| formula | symmetry | case | functional | remark | result |
|---|---|---|---|---|---|
| Hf₄GaNi₁₃Au₄ | P4/mmm, no. 123 | - | ML-r²SCAN | - | shear modulus 80 GPa |
| BaV4Co4NiO16 | C2 | - | ML-r²SCAN+U and HSE06 | - | static permittivity 10 |
| Fe₂Co₄Bi₃Rh₁₁ | P1̄, no. 2 | (2̄11) face | ML-r²SCAN | - | adsorption energy of Cl by r2SCAN -1.3 eV |
| elpasolite Rb₂NaScF₆ | - | (311) face | ML-r²SCAN | - | surface energy 0.5 J/m2 |
| Bi₂Te₂Se in bilayer form | - | - | ML-r²SCAN+rVV10 | this method failed a lab check | work of separation 0.29 J/m² |
| Ra₂SnS₄ | Pnma, no. 62 | (101) face, from the bulk band edges | ML-HSE06 | - | ionization energy 5.6 eV |
| nickel monosilicide (011) (MnP type)–palladium(111) interface | - | - | ML-r²SCAN+rVV10 | this method failed a lab check | work of separation 4.0 J/m² |
| HgCdTe₂(100) [zincblende (110)]/lead sulfide (100) heterojunction, lattice match 2 | - | - | ML-r²SCAN+rVV10 with HSE06 band edges | - | valence offset (film less substrate) -0.2 eV |
| amorphous 79.4TiO<sub>2</sub>–14.8ZrO<sub>2</sub>–5.8Al<sub>2</sub>O<sub>3</sub> (mol%) | - | - | ML-r²SCAN+rVV10 | a learned potential made the glass | Young's modulus 130 GPa |
| Rh₃Ge₃GaSn₂ | Imm2, no. 44 | - | ML-r²SCAN | - | energy of formation -0.3 eV/atom |
| K₂PdAs₂ | Cmcm, no. 63 | Va_As×, As-rich limit | ML-r²SCAN | - | defect formation energy 2.2 eV |
| a-Al₀.₅₁Si₀.₃₉Ti₀.₁O₁.₇₄₅ | - | - | ML-r²SCAN | a learned potential made the glass | formation energy -3.0 eV/atom |
| Pd | Im3̄m, no. 229 | isolated Te impurity | ML-r²SCAN | - | heat of solution from its element -0.8 eV |
| Zr3ON | R3c | neutral N vacancy, N-rich | ML-r²SCAN | - | defect formation energy 3.5 eV |
| iron(110) on top of tin selenide (100) [Pnma] | - | - | ML-r²SCAN+rVV10 with HSE06 band edges | this method failed a lab check | electron barrier 0.2 eV |
| NiPSbO6 | P42nm | - | ML-r²SCAN+U | - | estimated band gap 2.6 eV |